# Machine-learning estimates

compound, functional, Ec − EF at the interface [eV]
Cr(110)/ZnWO4(010), ML-r2SCAN+rVV10 with HSE06 band edges, 0.4
Pt3Sn(111)/La2SiO5(100), ML-r2SCAN+rVV10 with HSE06 band edges, 3.4
Al(001)/MgF2(110), ML-r2SCAN+rVV10 with HSE06 band edges, 2.4
Zn(0001)/MgCO3(10−14), ML-r2SCAN+rVV10 with HSE06 band edges, 2.5
In(101)/CuAlO2(01−12), ML-r2SCAN+rVV10 with HSE06 band edges, 1.3
Pt(111)/BaO(001), ML-r2SCAN+rVV10 with HSE06 band edges, 2.1
Al3Sc(111) on CaZrO3(001) (orthorhombic perovskite structure), ML-r2SCAN+rVV10 with HSE06 band edges, 1.2
Ir(001)/InTaO4(−111), ML-r2SCAN+rVV10 with HSE06 band edges, 2.4
Pd(111)/Ta3N5(110), ML-r2SCAN+rVV10 with HSE06 band edges, 0.8
Rh(001)/zinc blende-structured SiC(110), ML-r2SCAN+rVV10 with HSE06 band edges, 0.9
CuAu(101)/Sr-terminated SrZrO3(010), ML-r2SCAN+rVV10 with HSE06 band edges, 2.5
Mo(110) on WO3(−101) (monoclinic tungsten trioxide structure), ML-r2SCAN+rVV10 with HSE06 band edges, -0.1
CuZn(110) on SrF2(111) (fluorite structure), ML-r2SCAN+rVV10 with HSE06 band edges, 3.6
CoAl(110)/SnO2(110), ML-r2SCAN+rVV10 with HSE06 band edges, -0.3
Rh(111) on KCl(001) (rock salt structure), ML-r2SCAN+rVV10 with HSE06 band edges, 2.9
Ta(110)/BaSO4(100), ML-r2SCAN+rVV10 with HSE06 band edges, 2.7